* La2Eu3Si10 (P-3m1): ML-DFT (r2SCAN) plasma energy in r2SCAN 2.08 eV